Surrogate-model predictions for real and hypothetical materials (not calculations).

At the ML-HSE06 with spin–orbit coupling level, Zn$_{x}$Cd$_{1-x}$Se (x = 0.1875)/In$_{x}$Al$_{1-x}$As (x = 0.3125) on a (001) In$_{0.6875}$Al$_{0.3125}$P substrate (remark: this method failed a lab check) shows an electron barrier from the first layer into the second of 0.95 eV.
According to ML-HSE06 with spin–orbit coupling, InAs$_{1-x}$Sb$_{x}$ (x = 0.125)/In$_{0.3125}$Al$_{0.625}$Ga$_{0.0625}$As$_{0.375}$Sb$_{0.625}$ on a (110) GaSb substrate (remark: this method failed a lab check) has an electron barrier from the first layer into the second of 1.07 eV.
At the ML-HSE06 with spin–orbit coupling level, ZnSe0.875Te0.125/AlAs0.9375Sb0.0625 on GaAs(001) (remark: this method failed a lab check) shows an electron barrier from the first layer into the second of 0.09 eV.
At the ML-HSE06 with spin–orbit coupling level, In$_{x}$Ga$_{1-x}$As (x = 0.875)/In$_{0.25}$Al$_{0.75}$As$_{0.8125}$Sb$_{0.1875}$ on a (001) GaAs substrate (remark: this method failed a lab check) shows an electron barrier from the first layer into the second of 0.77 eV.